Wherever a method is named below, the value is a machine-learned estimate of what it would give, not a calculation or measurement. Some random noise has been added.

Evaluating the work of separation for the In(101)/Hf-ended HfB2(0001) (aluminium diboride structure) boundary decorated with a sheet density of 9.2e14 C atoms per cm² (remark: not checked against measurements) with ML-estimated r2SCAN gives about 2.0 J/m².
Estimated relaxed work of separation (cost per unit area of detaching the film, with the impurity on the more favourable face) for the Pt(111)/WO3(010) (monoclinic tungsten trioxide structure) junction incorporating 5.4 atoms of Ti per square nanometre (remark: this method failed a lab check: a work of adhesion's change between two substrates) (ML-estimated r2SCAN+rVV10): 1.76 J/m².
In the case of the nearest-neighbour configuration of Se occupying one Ge site and one O atom in place of a host Ge atom in SiGe, the binding energy (energy released when two neutral defects form a neutral pair) from ML-estimated HSE06 is 1.7 eV.
This section concerns the Si_Zn substitutional defect directly beside substitutional Sc on the Zn site in ZnTe (F-43m), whose pair binding energy (energy of the isolated neutral defects minus that of the neutral pair) in ML-estimated HSE06 is about 0.52 eV.
Our ML-estimated r2SCAN estimate of the relaxed interfacial work of separation for Au(111)/rutile-type RuO2(101) with 7.2 atoms/nm² of Mg between film and substrate (remark: not checked against measurements) is 1.1 J/m².
Using ML-estimated HSE06, we find that the pairwise binding energy for the 1NN complex of H on the Se sublattice with Sn substituting for Mo in monolayer MoSe2 (remark: all defects neutral) is about 1.1 eV.
Within ML-estimated r2SCAN+rVV10, the relaxed work of separation (impurity left on the energetically preferred surface) for the Ta(110)/TiB(101) (FeB structure) boundary decorated with C impurities at 2.9e14 cm⁻² (remark: this method has passed no lab check, and failed one on pairs that react) comes to 5.0 J/m².
ML-estimated r2SCAN+rVV10 | the Y(0001)/TaN(10-11) (ε-TaN structure) interface after the addition of 0.33 ML of B (remark: this method has passed no lab check, and failed one on pairs that react) | work of separation after relaxation | about 3.5 J/m2
In the ML-estimated r2SCAN description of the Cr_i defect at the plane of contact between TaSi2 and SiGe(110) (remark: an idealized interface), the interfacial segregation energy is -2.5 eV.
For one C atom in an interstitial position where Sr meets Si(001) (remark: an idealized interface), the energy of segregation (dopant at the optimal interface site minus dopant in the semiconductor) at the ML-estimated r2SCAN level of theory is -2.88 eV.
We consider interstitial B where YSi meets SiGe(110) (remark: an idealized interface), for which the ML-estimated r2SCAN interfacial segregation energy is -1.9 eV.
The ML-estimated r2SCAN result for the impurity-modified work of separation of RuAl(110) on baddeleyite-type ZrO2(111) with 10.1 atoms/nm² of Mg trapped beneath the film (remark: not checked against measurements) is about 1.4 J/m2.
Q: What is the ML-estimated HSE06 complex binding energy (sum of the two neutral formation energies minus that of the neutral pair) for Be on the Ge sublattice next to interstitial Ru in Ge (Fd-3m)? A: 1.9 eV.
Turning to a complex of O substituting for N and Mn substituting for B at nearest-neighbour separation in cubic BN, the ML-estimated HSE06 binding energy (energy released when two neutral defects form a neutral pair) amounts to about 0.8 eV.
With the ML-estimated r2SCAN functional, the work of separation (relaxed, with the impurity staying on whichever surface gives the lower energy) for W(110) on rock salt-type ZrC(110) with 8.0e14 atoms/cm² of S where the two meet (remark: not checked against measurements) works out to 1.4 J/m².
As for the vacancy-centred SBi3V cluster in Ge (Fd-3m), the total neutral-cluster binding energy with ML-estimated HSE06 comes out at about 6.9 eV.
Using ML-estimated r2SCAN, we find that the interface segregation energy for one Pd atom in an interstitial position at the Ge(001) face beneath a layer of Hf (remark: an idealized interface) is -2.4 eV.
